Estimated by a model fitted to DFT

Q: What does surrogate HSE06 give for the V_Al defect as a nearest neighbour of the Te-on-N substitution in wurtzite AlN?
A: The binding energy for E_F pinned at the valence band's top is 5.53 eV.